Estimated by a model fitted to DFT

Within ML-estimated HSE06, a complex of an Ag_Hf substitution and substitutional Zr on the Hf sublattice in polar orthorhombic HfO2 is found to have a binding energy of the +2 complex of 0.05 eV.